Estimates for ideal, clean interfaces

compound  method  remark  work of separation W_sep [J/m^2]
YbIn(111) covered by YCo5(11-21)  ML-estimated r²SCAN+rVV10  -  2.85
Im-3m W(110) on P21/c Pt5Se4(001)  ML-estimated r²SCAN+rVV10  -  2.76
Sc2Te3(001) covered by Ta3B2(111)  ML-estimated r²SCAN+rVV10  this method failed a lab check: work of separation  1.67
NiAl(110)–NiSi(011) interface  ML-estimated r²SCAN+rVV10  this method has passed no lab check, and failed one on pairs that react  2.96